Rough figures, taken from calculations and perturbed at random

monoclinic ZrO2 (P21/c), Al on Zr's site next to Ge on Zr's site by approximate hybrid DFT (HSE06) => binding energy (energy released on pairing) for neutral pair from neutral constituents 0.44 eV
monoclinic hafnium dioxide, (W_Hf–V_Hf) defect complex by approximate hybrid DFT (HSE06) (remark: W_Hf–v_Hf(-4) may not be converged; W_Hf–v_Hf can rearrange into a lower defect; v_Hf(-4) may not be converged) => binding energy (energy released on pairing) for W_Hf^{0} + V_Hf^{4-} ⇌ (W_Hf–V_Hf)^{4-} 0.28 eV